A fitted model's guesses (not first-principles results):

ML-r2SCAN with hybrid band edges run on interface between Ga2O3 and MoTe2 monolayer (remark: a learned potential made the glass; this method failed a lab check) finished: conduction band offset (barrier for electrons) = -0.42 eV
ML-r²SCAN run on Ru2Be2Al (I4/mmm, no. 139) finished: B0 = 205 GPa
ML-r2SCAN with HSE06 band edges run on TlPrTe2 (R-3m, no. 166), substitutional calcium on the praseodymium site (Ca_Pr) (remark: further charges may be stable; 4f levels left out) finished: (0/-1) acceptor level above the valence band = 0.00 eV
ML-r2SCAN+rVV10 run on I41/amd Mg2NF(001) on P4mm PbTiO3(210) (remark: this method failed a lab check) finished: separation work = 1.79 J/m2
ML-HSE06 run on NaLiZn2F6 (C2/c, no. 15) finished: estimated energy band gap = 6.62 eV
ML-r²SCAN run on Hf2Ge (02-21) (P-3, no. 147) finished: vacuum work function = 3.88 eV
ML-r2SCAN+rVV10 run on CuZn(110) on Ni2B(112) (CuAl2 structure) (remark: this method failed a lab check) finished: ideal work of separation (W_sep) = 3.47 J/m2
ML-HSE06 + SOC run on GaP0.75Sb0.25/In0.1875Al0.8125As0.5P0.5 interface on GaAs(001) (remark: this method failed a lab check) finished: VBO (GaP0.75Sb0.25 − In0.1875Al0.8125As0.5P0.5) = 0.74 eV